Estimates from a network trained on simulations for known or invented materials.

Calculations on Al1 Au1 Ge5 Y2 in No. 38 with ML-DFT-r2SCAN yield a light transmittance τ_v of a 10 nm layer of 19.1 %.
Calculations on Au7 Cu3 Pd1 V2 in No. 63 with ML-DFT-r2SCAN yield a light transmittance τ_v of a 10 nm layer of 21.1 %.
Calculations on H3 Mg1 Ni2 in No. 64 with ML-DFT-r2SCAN yield a light transmittance τ_v of a 10 nm layer of 49.9 %.
Calculations on Al1 Cu1 Zn1 in No. 38 with ML-DFT-r2SCAN yield a light transmittance τ_v of a 10 nm layer of 13.2 %.
Calculations on Co3 Ni1 Te4 Ti2 in No. 10 with ML-DFT-r2SCAN yield a light transmittance τ_v of a 10 nm layer of 25.1 %.
With ML-DFT-r2SCAN, we obtain for Ba1 Pd2 Si2 in No. 123 a light transmittance τ_v of a 10 nm layer of 40.1 %.
Calculations on La2Pd3AlIn4 in P-4m2 with ML-DFT-r2SCAN yield a light transmittance τ_v of a 10 nm layer of 35.0 %.
With ML-DFT-r2SCAN, we obtain for Bi2 P1 Sc4 Se1 in No. 10 a light transmittance τ_v of a 10 nm layer of 33.7 %.